Properties predicted by machine learning for real and hypothetical materials.

ML-r2SCAN run on Na₂RaSe₂ (I4/mmm, No. 139) finished: CBM effective mass = 0.31 m₀
ML-r²SCAN+rVV10 run on Cu₃Au(111)/BaO(001) interface (remark: this method failed a lab check) finished: work of separation = 0.83 J m⁻²
ML-r2SCAN run on Al₃Ni₂W (110) (P4/mmm, No. 123) finished: work function Φ = 4.81 eV
ML-r2SCAN run on Yb2NiGe3 (Fmmm) finished: modulus of rigidity = 49 GPa
ML-HSE06 run on CsHg(NO3)Cl2 (P63/mmc) finished: predicted bandgap energy = 4.84 eV
ML-r2SCAN run on amorphous Ge18Si23Sn4Te55 (remark: a learned potential made the glass) finished: static k value = 17.9
ML-r²SCAN+rVV10 run on melt-quenched amorphous Ge₇₇N₂₃ (at.%, ρ = 2.867 g/cm³) (remark: a learned potential made the glass) finished: elastic modulus = 148 GPa
ML-r²SCAN+rVV10 run on OsP₂(010)/PbZrO₃(100) interface (remark: this method failed a lab check) finished: work of separation = 0.77 J m⁻²